Machine-learning estimates for known or invented materials.

Co (P4132), dilute Mn solute | ML-r²SCAN | dissolution energy from the elemental solute 0.1 eV
chromium(110) in contact with fluorite-structured nickel disilicide (110) | ML-r²SCAN+rVV10 (remark: this method failed a lab check) | work of separation 3.9 J/m^2
MoSSe monolayer (S side down)/vanadium nitride (100) | ML-r²SCAN+rVV10 with HSE06 band edges (remark: this method failed a lab check) | Schottky barrier height for electrons 0.2 eV
junction between Sr0.5Ca0.5Zr0.75Ti0.25O3 and CaZr0.75Ti0.25O3, coherently strained to (001)-oriented SrZr0.25Ti0.75O3 | an ML model of a dielectric-dependent hybrid + SOC (remark: this method failed a lab check) | barrier height for electrons going from the first layer to the second layer 0.1 eV
LaI2Br (Cmcm, #63) | ML-HSE | estimated energy gap 3.1 eV
scandium monosulfide(0001) surface (R-3m, #166) | ML-r²SCAN | surface formation energy 1.2 J/m^2
Dy3Rb2CsO6 (R-3, #148), Cs_i center, in the growth that favours it most | ML-r²SCAN with HSE06 band edges (remark: further charges may be stable) | E_form (E_F at midgap) 3.9 eV
F-43m aluminum phosphide (110)/P63/mmc BaAgP(0001) stack | ML-r²SCAN+rVV10 with HSE06 band edges | barrier height for holes going from the film to the substrate -2.1 eV
Ga0.06Ge0.07Sb0.14Te0.73 glass | ML-r²SCAN+rVV10 (remark: a learned potential made the glass) | Young's modulus (Y) 21 GPa
Ge2BAs(100) surface (I-42d, #122) | ML-r²SCAN | VBM depth below vacuum 4.8 eV
ErLa2Se3(10-13) surface (P-3m1, #164) | ML-r²SCAN | surface formation energy 0.7 J/m^2
Si0.72Hf0.23Mg0.05O1.95 glass | ML-r²SCAN+rVV10 (remark: a learned potential made the glass) | density 3.7 g/cc
Im-3m tungsten(100)/I41/amd scandium vanadate (101) interface | ML-r²SCAN+rVV10 (remark: this method failed a lab check) | work of separation 2.3 J/m^2
MnTa2S5 (Cmcm) | ML-r²SCAN+rVV10 | estimated energy gap 0.0 eV
In2SrBa2P4 (P-1, #2), at 300 K | ML-r²SCAN+rVV10 | phonon thermal conductivity of the isotopically pure crystal 2.0 W/mK
Co2Na4Cs2O5 (Cc, #9) | ML-r²SCAN+rVV10 | average electron effective mass 0.7 mₑ
Au3Rh3PtTl (P3m1, #156), Au_Rh–Rh_Au double antisite, charge: 0 | ML-r²SCAN | formation energy of a close antisite pair -0.1 eV
PuU3Cs2O12 (R-3m, #166) | ML-r²SCAN+U | E_form -3.2 eV/atom
HfO2 (P-3m1), O vacancy | ML-r²SCAN+rVV10 with HSE06 band edges (remark: further charges may be stable) | (+/0) level relative to the valence band maximum 4.0 eV
NbRuRhAl (I-4m2) | ML-r²SCAN | B_0 237 GPa
InScCa3O6 (R-3c, #167) | ML-r²SCAN | total (electronic + ionic) dielectric constant 18
Immm LiC(101)/Pm-3m barium stannate (110) stack, coincidence cell 2 | ML-r²SCAN+rVV10 with HSE06 band edges | barrier height for holes going from the film to the substrate 0.2 eV
crystalline TiZrZn2/hafnium silicate stack, with 2 O/nm² at the interface | ML-r²SCAN (remark: a learned potential made the glass; this method failed a lab check) | effective work function (EWF) 4.1 eV
LaPt5/silicon(001) | ML-r²SCAN | interface energy E_int -0.9 J/m^2